Estimates, from a fitted model

Columns: ML-estimated bulk modulus [gigapascals]; ML-estimated shear modulus [gigapascals]
BrCd 21.2 9.0
Ti₃AgSe₆ 51 21.9
Be0.3Hf0.7 112 59
MgTi0.4Ru0.6O3 172 75
ZrGaAu₄ 145 38.7
DyIn5BIr2 112 48.9
Ca₀.₀₁Ba₀.₉₉ZnAsF [P4/nmm] 56 31.3
Zr₇Sb₈ 97 57
CaAgP₃O₉ 62 30.0
PrFe₄Ge₁₂ 112 65
NaNi₄Sb₁₂ 78 38.1
ScSb3O6 46.4 25.7
As₄H₄NClO₆ 25.0 13.7
V₂CuAs₄ [Fd3̄m] 114 48.9
C₂Cs₂O₆Sr 34.8 14.7
Cl₆CrRh 23.8 16.2
LuF₂ [Fm3̄m] 91 38.8
RuS₀.₀₈Se₁.₉₂ 155 99
Mn₄Sc₄Cr 78 38.2
SrNiGe₃ 77 41.3
K₃Sc₄ 15.7 6.6
Tb₂Se₃ [Ia3̄] 66 28.5
Cr₀.₉Tl₀.₁ 148 83
BaVInC 62 35.2
Cs₀.₀₁Na₀.₉₉H 19.6 16.9
Li₂.₄In₀.₁₆Si₀.₆₄Ag₀.₈ 44.7 27.7
GdPd3B0.4136Si0.0264 146 47.7
ZrWFe 185 70
Ti₀.₈Ru₀.₂ [Im3̄m] 144 60
Ti₀.₀₉V₀.₉₁ 159 43.7
NaC₃ 38.9 20.9
Tl₀.₄W₀.₉₉Mo₀.₀₁O₃ 104 54